# ML estimates for possibly hypothetical materials (not simulated directly)

compound & space group & functional & lowest photon energy with direct absorption coefficient α_dir ≥ 1 μm⁻¹ [eV] \\
\hline
C12H14MnN4O14 & P-1 & ML-r²SCAN+U+rVV10 shifted to the HSE06 gap & 2.77 \\
KY(NLi2)4 & C2/c & ML-r²SCAN shifted to the HSE06 gap & 3.00 \\
Sr3CaNi6Br20 & C2/m & ML-r²SCAN+U shifted to the HSE06 gap & 3.68 \\
Rb3Sr2Cl2F5 & I4/mmm, no. 139 & ML-r²SCAN+rVV10 shifted to the HSE06 gap & 6.87 \\
SrLu3GaO8 & P-1, no. 2 & ML-r²SCAN shifted to the HSE06 gap & 5.21 \\
Ge3V2O7 & P2_1, no. 4 & ML-r²SCAN+U shifted to the HSE06 gap & 1.98 \\
InSnSiN3 & R-3, no. 148 & ML-r²SCAN+rVV10 shifted to the HSE06 gap & 2.72 \\
C20B28N6O6S2 & P-1, no. 2 & ML-r²SCAN+rVV10 shifted to the HSE06 gap & 1.72 \\
Ag3GaSiO5 & C2/c, no. 15 & ML-r²SCAN shifted to the HSE06 gap + spin-orbit coupling & 2.40 \\
CuAs3O8 & C2/m & ML-r²SCAN shifted to the HSE06 gap & 1.24 \\
C13H10INO2 & P21 & ML-r²SCAN+rVV10 shifted to the HSE06 gap & 3.84 \\
N20H20Te2 & P-1 & ML-r²SCAN+rVV10 shifted to the HSE06 gap & 4.28 \\
La4N2O3 & C2/m, no. 12 & ML-r²SCAN shifted to the HSE06 gap & 2.67 \\
HgSb2O6 & P-31m, no. 162 & ML-r²SCAN+rVV10 shifted to the HSE06 gap & 3.00 \\
NaYPaCl6 & P-31c, no. 163 & ML-r²SCAN+rVV10 shifted to the HSE06 gap & 2.40 \\
Cs2LiTlBr6 & Fm-3m & ML-r²SCAN+rVV10 shifted to the HSE06 gap & 1.90 \\